Calculated results with some random noise added

baddeleyite-type HfO2, Ti on Hf's site next to interstitial H
functional: approximate HSE06
binding energy (positive if they attract) (Ti_Hf(-2) + H_i(-1) → Ti_Hf–H_i(-3)): 0.04 eV